# Learned estimates of DFT results for real and hypothetical materials (not simulated directly)

ML-r2SCAN+rVV10 gives Sn2PbSe3 (space group Immm) an elastic tensor component C33 of 105 GPa.
ML-DFT (r2SCAN) gives CaRhSc3 (space group I4mm) an elastic tensor component C33 of 74 GPa.